{"compound": "monoclinic Sr5Ca10Be6P14", "space_group": "P2/c", "method": "ML-r2SCAN", "conduction-band density-of-states effective mass [m_0]": 1.09}
{"compound": "tetragonal Ba5PdS4", "space_group": "I4/mmm", "method": "ML-r2SCAN+rVV10", "conduction-band density-of-states effective mass [m_0]": 1.13}
{"compound": "cubic Y3Ga3Al2O12", "space_group": "Ia-3d", "method": "ML-r2SCAN", "conduction-band density-of-states effective mass [m_0]": 0.40}
{"compound": "Y2Ge3O9", "space_group": "C2/m", "method": "ML-r2SCAN", "conduction-band density-of-states effective mass [m_0]": 0.43}
{"compound": "MgCoTi3O8", "space_group": "Cm", "method": "ML-r2SCAN+U", "conduction-band density-of-states effective mass [m_0]": 4.7}
{"compound": "TlPdCl3", "space_group": "Pm-3m", "method": "ML-r2SCAN", "conduction-band density-of-states effective mass [m_0]": 0.94}
{"compound": "tetragonal NaLaCu2F8", "space_group": "I422", "method": "ML-r2SCAN", "conduction-band density-of-states effective mass [m_0]": 22.6}
{"compound": "orthorhombic CuInTiO4", "space_group": "Imma", "method": "ML-r2SCAN", "conduction-band density-of-states effective mass [m_0]": 1.87}